Machine-learning estimates, not calculations

estimated HSE06 predicts that a complex of a C-on-O substitution and a Cu interstitial (C_O–Cu_i) in monoclinic Ga2O3 (remark: shallow levels aren't counted) has an ε(+2/+1) − E_v of 2.07 eV.
ML-HSE06 predicts that a complex of a Si antisite on the C site and a Te-on-Si substitution (SiC–TeSi) in 4H-SiC has a pair binding energy for neutral defects (> 0 is attractive) of 0.72 eV.
ML-HSE06 predicts that Si on O's site next to interstitial O in HfO2 (Pca21) has a pair binding energy for Si_O[+4] + O_i[-2] ⇌ (Si_O–O_i)[+2] (> 0 is attractive) of 3.96 eV.
ML-estimated HSE06 gives S on O's site next to Zn on In's site in bixbyite In2O3 (Ia-3) a pair binding energy for S_O[+2] + Zn_In[-1] ⇌ (S_O–Zn_In)[+1] (> 0 is attractive) of 1.71 eV.
ML-estimated HSE06 gives a complex of a Na-on-Ga substitution and a Na interstitial (Na_Ga–Na_i) in GaN a pair binding energy for Na_Ga[-1] + Na_i[+1] ⇌ (Na_Ga–Na_i)[0] (> 0 is attractive) of 0.98 eV.
ML-predicted HSE06 predicts that As on O's site next to interstitial N in wurtzite ZnO (P63mc) has a pair binding energy for As_O[+1] + N_i[+2] ⇌ (As_O–N_i)[+3] (> 0 is attractive) of 1.22 eV.
ML-r2SCAN predicts that Cu_i diffusion in bixbyite Y2O3 (Ia-3) (q = -1) has a migration barrier of 1.28 eV.
ML-HSE06 predicts that a complex of a Cu interstitial and a Mn interstitial (Cu_i–Mn_i) in Si has a pair binding energy for Cu_i[0] + Mn_i[0] ⇌ (Cu_i–Mn_i)[0] (> 0 is attractive) of 0.87 eV.